Machine-learning estimates, not calculations

formula & method & remark & interfacial work of separation [J m-2] \\
\hline
GaN (100) [F-43m]/SnF3 (100) [Fm-3m] & ML-estimated r²SCAN+rVV10 & - & 2.51 \\
Pm-3m BaNbO3(100) on P6/mmm SrAg5(10-10) & ML-estimated r²SCAN+rVV10 & - & 1.18 \\
Ti4O5 (001) [I4/m]/PdS (100) [P4_2/m] & ML-estimated r²SCAN+rVV10 & this method failed a lab check: work of separation & 2.12 \\
Mo2GaC (0001) [P6_3/mmc]/NbAs (001) [I4_1md] & ML-estimated r²SCAN+rVV10 & - & 5.06 \\
WP2 (010) [Cmc2_1]/Cu (111) [Fm-3m] & ML-estimated r²SCAN+rVV10 & - & 2.23 \\
Pbcn Rh2S3(001) on F-43m AlSb(110) & ML-estimated r²SCAN+rVV10 & - & 1.68 \\
R-3m Bi(0001) on P-3m1 CaMg2Bi2(0001) & ML-estimated r²SCAN+rVV10 & this method failed a lab check: work of separation & 0.62 \\
VB2 (10-11) [P6/mmm]/WSi2 (101) [I4/mmm] & ML-estimated r²SCAN+rVV10 & - & 2.75 \\
Mo5Ge3 (110) [I4/mcm]/YNi2 (110) [Fd-3m] & ML-estimated r²SCAN+rVV10 & - & 3.92 \\
Sn (101) [I4_1/amd]/Ti2Se (010) [Pnnm] & ML-estimated r²SCAN+rVV10 & - & 2.22 \\
Ti3Al (20-21) [P6_3/mmc]/Ho (10-10) [P6_3/mmc] & ML-estimated r²SCAN+rVV10 & - & 2.87 \\
P63/mmc Hf(0001) on Im-3m Nb(111) & ML-estimated r²SCAN+rVV10 & - & 3.91 \\